compound & space group & method & low-frequency dielectric constant \\
\hline
Ga$_{2}$SiTe$_{5}$ & Pmmn & ML-r²SCAN and r²SCAN+rVV10 & 11.7 \\